Predictions of a model fitted to DFT.

ML-r2SCAN+rVV10 gives LiRbZn2As2 in P-3m1 an electron band mass of 0.11 mₑ.
ML-r2SCAN predicts that BaGaLaO4 in #11 has an electron band mass of 0.6 mₑ.